CaZr0.5Sn0.5O3/SrZr0.5Hf0.5O3 heterojunction (substrate: PbTiO3(001)) / an ML model of a dielectric-dependent hybrid with spin–orbit coupling (remark: this method failed a lab check) / electron barrier from the first layer into the second -0.49 eV
TbBi2O4Br (P4/mmm), N on O's site / ML-DFT-HSE06 (remark: further charges may be stable; 4f levels left out) / transition level above valence band (+1/0) 0.65 eV
ScGe on GaP (110) / ML-DFT-r2SCAN / interface energy -0.31 J/m²
melt-quenched amorphous magnesium silicon oxynitride (Si/(Mg+Si) = 0.48, N/(N+O) = 0.2) / ML-DFT-HSE06 (remark: a learned potential made the glass) / estimated gap with tail states 4.32 eV
NiSb on ZnO (000-1) / ML-r2SCAN with HSE06 band edges (remark: this method failed a lab check) / electron barrier 0.39 eV
BaV21Pd3Ru3Pt2 (P6/mmm) / ML-DFT-r2SCAN / estimated band gap 0.00 eV
K2Na3B3 (potassium sodium boride) (Pmmm) / ML-r2SCAN, quasi-harmonic to first order / mean linear thermal expansion at 300 K by r2SCAN 31.7 10⁻⁶/K
YRhSi (yttrium rhodium silicide) (Pnma) / ML-DFT-r2SCAN / resistivity at 300 K 51 μΩ cm